RbAc2AlS5 (I4/mcm), neutral Rb vacancy, Rb-rich chemical potentials | ML-r²SCAN | formation enthalpy: 4.2 eV
CaCO2(011) surface (Pnma), from the bulk band edges | ML-HSE | E_vac − E_VBM: 6.0 eV